YCuGa [P213], (100) surface / ML-r²SCAN / surface energy 1.33 J m-2
TmFeCuSn<sub>2</sub> [Imm2, no. 44] / ML-r²SCAN (remark: 4f levels left out) / predicted VBM–CBM gap 0.00 eV